Learned estimates of DFT results for materials that may not exist:

Formula & Symmetry & Case & Method & Remark & Result \\
\hline
amorphous Al9Sb20Te71 & - & - & ML-r2SCAN+rVV10 & a learned potential made the glass & dens. 5.6 g/cm^3 \\
C10H22N4O8 & P1, No. 1 & - & ML-r2SCAN+rVV10 & - & average electron effective mass 10 m_0 \\
amorphous Ge38In28Si19Zn15 oxide & - & - & ML-r2SCAN+rVV10 & a learned potential made the glass & formation energy -2.0 eV atom⁻¹ \\
amorphous C57O43 (1.536 g/cm3) & - & - & ML-r2SCAN+rVV10 & a learned potential made the glass & formation energy -0.7 eV atom⁻¹ \\
amorphous Ge17Si15As32Te36 & - & - & ML-r2SCAN+D3 & a learned potential made the glass & estimated gap without tail states 1.2 eV \\
amorphous (BaO)0.71(Nb2O5)0.29 & - & - & ML-r2SCAN with HSE06's shift & a learned potential made the glass; this method failed a lab check & estimated Tauc gap 4.9 eV \\
Sr2Zn2As3 & C2/m, No. 12 & Mo_{As} center & ML-DFT-HSE06 & further charges may be stable & charge-state transition level (0/1-) referenced to the VBM 0.4 eV \\
caesium hexafluorocobaltate(IV) & Fm-3m, No. 225 & - & ML-r2SCAN+U and HSE06 & - & total (electronic + ionic) dielectric constant 4.7 \\
HgLaNb2O3N3 & Pmc21, No. 26 & (110) face & ML-DFT-r2SCAN & - & ionization energy 5.6 eV \\
NiGa3Ge4 & Pm & (201) surface & ML-DFT-r2SCAN & - & meta-GGA (r2SCAN) adsorption energy for *H -0.1 eV \\
LaPaB4C2 & P-3m1, No. 164 & - & ML-DFT-r2SCAN & - & E_form -0.5 eV atom⁻¹ \\
Sr(111) on B-ended ScB2(0001) (aluminium diboride structure) & - & - & ML-r2SCAN+rVV10 & this method failed a lab check & ideal work of separation 3.3 J m-2 \\
Al3ZnGa3AgPd4 & P1, No. 1 & - & ML-DFT-r2SCAN & - & estimated electronic band gap 0.0 eV \\
Na6Ni2BF13 & P1, No. 1 & - & ML-r2SCAN+U & - & average electron effective mass 24 m_0 \\
Si2OSe3 & C2, No. 5 & (11-2) face & ML-r2SCAN+rVV10 & - & surface energy γ 0.7 J m-2 \\
W(110) coating on GaN(11−20) & - & - & ML-r2SCAN+rVV10 & this method failed a lab check & ideal work of separation 2.9 J m-2 \\
ScAg2P2 & I4/m, No. 87 & - & ML-DFT-r2SCAN & - & bare plasma frequency ω_pl 3.3 eV \\
Mg7PtMo16O32 & P1, No. 1 & - & ML-r2SCAN+U & - & compression modulus 149 GPa \\
Sr3V2O8 & I4122 & (112) surface & ML-DFT-r2SCAN & - & ionization energy 6.2 eV \\
Tb3NaSnS7 & P63, No. 173 & V_{Na} center, under the most favorable growth conditions for the defect & ML-r2SCAN with HSE06 band edges & further charges may be stable & formation energy (E_F = E_g/2) 0.4 eV \\
cubic SrZrO3(100) on Cs2PtCl6(100) & - & - & ML-r2SCAN+rVV10 & this method failed a lab check & ideal work of separation 0.3 J m-2 \\
ordered In0.4Al0.6As & Cmc21, No. 36 & In_{i} center, under the most favorable growth conditions for the defect & ML-r2SCAN with HSE06 band edges & further charges may be stable & formation energy (E_F = E_g/2) 2.8 eV \\
1L-SnS2 in contact with ZrC(100) & - & - & ML-r2SCAN+rVV10 with HSE06 band edges & this method failed a lab check & n-type SBH 0.1 eV \\
Nb6IrGa & Pm-3, No. 200 & - & ML-DFT-r2SCAN & - & E_form -0.4 eV atom⁻¹ \\